Formula & Functional & Remark & n-type Schottky barrier height [eV] \\
\hline
monolayer MoSe2/Cd(0001) interface & ML-r2SCAN+rVV10 with HSE06 band edges & this method failed a lab check & 0.38 \\
monolayer GaTe/Cu3Au(111) interface & ML-r2SCAN+rVV10 with HSE06 band edges & this method failed a lab check & 0.55 \\
monolayer MoSSe (S side down)/Nb(110) interface & ML-r2SCAN+rVV10 with HSE06 band edges & this method failed a lab check & 0.66 \\
monolayer SnO/Al(110) interface & ML-r2SCAN+rVV10 with HSE06 band edges & this method failed a lab check & 1.63 \\